# A fitted model's guesses (not calculations)

We ran ML-r²SCAN+U on CuMgCo₂F₈ (Amm2, #38) and found that its bulk modulus is 104 GPa.

We ran ML-r2SCAN on Sr₂CuZnF₈ (P1̄, #2) and found that its bulk modulus is 61 GPa.

When Ag₄SnFe (Pnma, #62) is calculated with ML-r2SCAN, the bulk modulus is 96 GPa.

We ran ML-r2SCAN on La7Te (P-3m1) and found that its bulk modulus is 27.8 GPa.

We ran ML-r²SCAN+rVV10 on Ge4V4Re2O25 (P-1) and found that its bulk modulus is 40.2 GPa.

We ran ML-r2SCAN on Ca₈Zn₁₅In₈Pt₁₄ (P4mm, #99) and found that its bulk modulus is 93 GPa.

We ran ML-r2SCAN on Sn16BeBi7 (P4332) and found that its bulk modulus is 35.4 GPa.

When LiGdTe₂ (P3m1, #156) is calculated with ML-r2SCAN, the bulk modulus is 31.7 GPa.

We ran ML-r2SCAN on CaS₃O₁₀ (P2₁/c, #14) and found that its bulk modulus is 28.7 GPa.

When Ti₂₄Bi₃SbPtF₃ (Pm3̄, #200) is calculated with ML-r2SCAN, the bulk modulus is 128 GPa.

When Zr₅Co₄P₄ (I4/m, #87) is calculated with ML-r2SCAN, the bulk modulus is 179 GPa.

We ran ML-r2SCAN on BaSr₄Cu₂N₄ (P4/ncc, #130) and found that its bulk modulus is 58 GPa.